Surrogate-model predictions

Task: estimate the surrogate HSE06 result for the F–Mn complex (F_O–Mn_i) in monoclinic hafnia.
Answer: complex binding energy (F_O^• + Mn_i^•• → (F_O-Mn_i)^•••, positive if bound) -0.4 eV

Task: estimate the ML-estimated HSE06 result for In on Mg's site next to interstitial F in MgO (Fm-3m).
Answer: complex binding energy (neutral pair from neutral constituents, positive if bound) 5.46 eV